Approximate values: calculated results with some random noise added.

The E$_c$(SnS) - E$_c$(ZrSe$_2$) for the SnS/ZrSe$_2$ vdW heterojunction (remark: unreliable, as it has next to no gap), according to approximate r2SCAN+rVV10 with HSE06 band edges, is about 1.41 eV.
For reference, the approximate r2SCAN+rVV10 with HSE06 band edges E$_c$(PbI$_2$) - E$_c$(SnS) for the PbI$_2$/SnS vdW heterojunction is -1.6 eV.
Within approximate r2SCAN+rVV10 with HSE06 band edges, the E$_c$(PbI$_2$) - E$_c$(TiNBr) for the PbI$_2$/TiNBr vdW heterojunction comes to about 1.19 eV.
The E$_c$(PtS$_2$) - E$_c$(WS$_2$) that approximate r2SCAN+rVV10 with HSE06 band edges assigns to the PtS$_2$/WS$_2$ vdW heterojunction is about -0.06 eV.
Q: What is the approximate r2SCAN+rVV10 with HSE06 band edges E$_c$(WS$_2$) - E$_c$(PtTe$_2$) for the WS$_2$/PtTe$_2$ vdW heterojunction? A: about 0.14 eV.
Approximate r2SCAN+rVV10 with HSE06 band edges | the PbI$_2$/W$_{0.75}$Mo$_{0.25}$S$_2$ vdW heterojunction | E$_c$(PbI$_2$) - E$_c$(Mo$_{0.25}$W$_{0.75}$S$_2$) | -0.58 eV
For reference, the approximate r2SCAN+rVV10 with HSE06 band edges E$_c$(CaFI) - E$_c$(Mg(OH)$_2$) for the CaFI/Mg(OH)$_2$ vdW heterojunction is -0.80 eV.
In the approximate r2SCAN+rVV10 with HSE06 band edges description of the MoO$_3$/PtO$_2$ vdW heterojunction, the E$_c$(MoO$_3$) - E$_c$(PtO$_2$) is -1.78 eV.
Estimated E$_c$(ScOBr) - E$_c$(In$_2$Se$_3$-tet) for the ScOBr/In2Se3-tet vdW heterojunction (approximate r2SCAN+rVV10 with HSE06 band edges): 1.19 eV.
When the HfS$_3$/HfS$_2$ vdW heterojunction is treated with approximate r2SCAN+rVV10 with HSE06 band edges, the E$_c$(HfS$_3$) - E$_c$(HfS$_2$) is 0.7 eV.
Approximate r2SCAN+rVV10 with HSE06 band edges E$_c$(PbI$_2$) - E$_c$(HfS$_2$) for PbI2 on HfS2: about 0.74 eV.
Approximate r2SCAN+rVV10 with HSE06 band edges predicts the E$_c$(GeS) - E$_c$(HfS$_2$) for GeS on HfS2 to be 1.2 eV.
